Values estimated by a neural network for real and hypothetical materials:

ML-r2SCAN+rVV10 predicts that K6Ca3Mg3As2P4 (space group P-4m2) has an enthalpy of formation of -0.90 eV per atom.
ML-r2SCAN+rVV10 gives C8H6BrS3 (space group P213) an enthalpy of formation of 0.07 eV per atom.